- VFeBPd6 in P4/mmm: ML-r2SCAN √⟨v_F²⟩ 3.13 ×10⁵ m/s
- TaCo2Fr in P4/mmm: ML-r2SCAN √⟨v_F²⟩ 3.39 ×10⁵ m/s
- SrLa2Bi2 in P4/mbm: ML-r2SCAN+rVV10 √⟨v_F²⟩ 2.56 ×10⁵ m/s
- Ge3 Pd4 Si1 in Pmm2: ML-r2SCAN √⟨v_F²⟩ 7.77 ×10⁵ m/s
- In1 Sr8 Tl2 in C2/m: ML-r2SCAN √⟨v_F²⟩ 2.89 ×10⁵ m/s
- ScAgIn2 in Cmcm: ML-r2SCAN √⟨v_F²⟩ 5.18 ×10⁵ m/s
- Ir1 Pt5 Sc6 in Cmmm: ML-r2SCAN √⟨v_F²⟩ 7.14 ×10⁵ m/s
- Cu2 Mo1 Ti1 in P4/mmm: ML-r2SCAN √⟨v_F²⟩ 4.75 ×10⁵ m/s
- Ca3 Ir2 O12 Rh2 in P1: ML-r2SCAN+U √⟨v_F²⟩ 1.34 ×10⁵ m/s
- Co1 F1 Mg2 in P21/m: ML-r2SCAN √⟨v_F²⟩ 2.99 ×10⁵ m/s
- Au12 Fe1 Mg5 Rh5 Ta1 in Pc: ML-r2SCAN √⟨v_F²⟩ 4.40 ×10⁵ m/s
- Bi2 Pd6 Sr1 in P-3m1: ML-r2SCAN √⟨v_F²⟩ 5.43 ×10⁵ m/s
- Al1 Fe1 Ru1 Sc1 in F-43m: ML-r2SCAN √⟨v_F²⟩ 2.62 ×10⁵ m/s
- LiV5Mo2N2 in P4/mmm: ML-r2SCAN √⟨v_F²⟩ 3.13 ×10⁵ m/s
- Ba6 Cu9 O20 Y2 in Cmmm: ML-r2SCAN √⟨v_F²⟩ 3.35 ×10⁵ m/s
- Al2 La2 Rh4 Sb1 Ti1 in Imm2: ML-r2SCAN √⟨v_F²⟩ 2.89 ×10⁵ m/s
- C1 Ca1 Co1 in Ima2: ML-r2SCAN √⟨v_F²⟩ 2.60 ×10⁵ m/s
- Ge10 In6 Pd5 Sn4 Sr5 in P-4m2: ML-r2SCAN √⟨v_F²⟩ 6.26 ×10⁵ m/s
- Co1 Ga2 Ir4 Mn2 Zr1 in P4/mmm: ML-r2SCAN √⟨v_F²⟩ 4.45 ×10⁵ m/s
- Co8P9Rh7 in P-62m: ML-r2SCAN √⟨v_F²⟩ 1.94 ×10⁵ m/s
- Co1 Mn2 Rh1 in P4/mmm: ML-r2SCAN √⟨v_F²⟩ 4.04 ×10⁵ m/s
- Ga5 Mg1 Sr4 in P4/mmm: ML-r2SCAN √⟨v_F²⟩ 7.25 ×10⁵ m/s
- Ag1 Ir2 Mg3 Y3 in P-62m: ML-r2SCAN √⟨v_F²⟩ 3.93 ×10⁵ m/s
- Ca1 Mg4 Ti3 Zr8 in P1: ML-r2SCAN √⟨v_F²⟩ 1.76 ×10⁵ m/s